Learned estimates of DFT results for possibly hypothetical materials (not calculations).

ZnNiSr6 [R-3m, No. 166] by ML-DFT (r2SCAN) -> degree of transport spin polarisation -3 %
PbRuLaSr [P-3m1, No. 164] by ML-DFT (r2SCAN) -> degree of transport spin polarisation 0 %
Co12GdB6 [R-3m, No. 166] by ML-DFT (r2SCAN) -> degree of transport spin polarisation 50 %
ZnRuNiFe [F-43m, No. 216] by ML-DFT (r2SCAN) -> degree of transport spin polarisation 61 %
AuPt8Pd6NiV2 [P4/mmm, No. 123] by ML-DFT (r2SCAN) -> degree of transport spin polarisation 0 %
Ga12Mn6Eu11 [C2/m, No. 12] by ML-r²SCAN+rVV10 -> degree of transport spin polarisation -20 %
Co6Sc3Si2 [Im-3m, No. 229] by ML-DFT (r2SCAN) -> degree of transport spin polarisation 50 %
Cu12Fe6Al4Sr3 [F-43m, No. 216] by ML-DFT (r2SCAN) -> degree of transport spin polarisation 50 %
TlCoGa4 [P-3m1] by ML-DFT (r2SCAN) -> degree of transport spin polarisation 25 %
NiCuSc8N4 [Ama2, No. 40] by ML-DFT (r2SCAN) -> degree of transport spin polarisation 4 %
Hf5CrCo6 [Immm] by ML-DFT (r2SCAN) -> degree of transport spin polarisation 55 %
Mn4Zn9Os6Pd [R3m] by ML-DFT (r2SCAN) -> degree of transport spin polarisation 10 %
V3S4Se2 [C2/m] by ML-r²SCAN+rVV10 -> degree of transport spin polarisation 23 %
Ga2IrZr [Cmcm, No. 63] by ML-DFT (r2SCAN) -> degree of transport spin polarisation 10 %
Pd6Co19Fe4Al9Y2 [C2/m, No. 12] by ML-DFT (r2SCAN) -> degree of transport spin polarisation 75 %
Ni5PrAs5 [P6/mmm, No. 191] by ML-r²SCAN+rVV10 (remark: 4f moments left out) -> degree of transport spin polarisation 11 %
VAuLaTe3 [P21/m, No. 11] by ML-r²SCAN+rVV10 -> degree of transport spin polarisation 14 %
CuRhAs [P4/nmm, No. 129] by ML-DFT (r2SCAN) -> degree of transport spin polarisation 17 %
TaNi9Sb2 [Pmmn] by ML-DFT (r2SCAN) -> degree of transport spin polarisation 17 %
IrZnCu2O6 [R3, No. 146] by ML-DFT (r2SCAN) -> degree of transport spin polarisation 0 %
Ni18Ga2In6Mg5Sr2 [C2/c, No. 15] by ML-DFT (r2SCAN) -> degree of transport spin polarisation 26 %
Sn2CuSrSe4 [Cmcm, No. 63] by ML-DFT (r2SCAN) -> degree of transport spin polarisation 4 %
NiMn3Hf4 [P2/m, No. 10] by ML-DFT (r2SCAN) -> degree of transport spin polarisation 19 %
MnGeMo5Se12 [C2/m, No. 12] by ML-r²SCAN+rVV10 -> degree of transport spin polarisation -8 %